# Estimates from a network trained on simulations for possibly hypothetical materials (not calculations)

According to ML-r2SCAN, Y3Er2Bi5S5O10 (space group #2) has an effective hole mass of 0.94 m0. According to ML-r2SCAN+rVV10, 1L-MoSe2/NiSi2(110) has a work of adhesion W_adh for rigid separation of 0.37 J/m2. According to ML-r2SCAN with HSE06's shift, amorphous As32Ge28Te40 (remark: a learned potential made the glass; this method failed a lab check) has a predicted optical band gap Eg from the Tauc plot of 0.58 eV. According to ML-r2SCAN+U+rVV10, CaMoO4 (calcium molybdate) (space group #12) has a predicted band-gap energy of 4.39 eV.